Throughout this document, values are a machine-learned model's estimates of what the named functional would produce, not calculations or measurements. Some random noise has been added.

For an interface between Nb6C5 and silicon(111) containing one W atom in an interstitial position (remark: an idealized interface), the segregation energy (minimum dopant energy over interface sites minus its energy within the semiconductor) at the surrogate r2SCAN meta-GGA level of theory is -2.99 eV.
Checked the surrogate r2SCAN meta-GGA solute segregation energy (energy with the dopant at its preferred interface site less that with it in the semiconductor) for the Hf_i defect where ytterbium meets germanium(110) (remark: an idealized interface) and got about -3.1 eV.
The best-site segregation energy for the Co_i defect at the silicon(001) face beneath a layer of a-Al2O3 (remark: an idealized interface; a learned potential made the glass), according to surrogate r2SCAN meta-GGA, is 0.3 eV.
In this work, the segregation energy (dopant energy at the best interface site minus that inside the semiconductor) for a single Cl interstitial at the junction of cobalt aluminide and silicon(001) (remark: an idealized interface) at the surrogate r2SCAN meta-GGA level is -4.6 eV.
Evaluating the segregation energy per dopant atom for tantalum on SiGe(110) with the Co_i defect at the interface (remark: an idealized interface) with surrogate r2SCAN meta-GGA gives about -2.51 eV.
